Estimated by a model fitted to DFT

formula & functional & remark & work of separation [J/m2] \\
\hline
cubic HoTl(111) deposited on rhombohedral Sr$_3$P$_2$O$_8$(0001) & ML-estimated r2SCAN+rVV10 & this method failed a lab check: work of separation & 1.36 \\
cubic lanthanum tristannide (100) deposited on M-GdNbO$_4$(010) & ML-estimated r2SCAN+rVV10 & this method failed a lab check: work of separation & 0.96 \\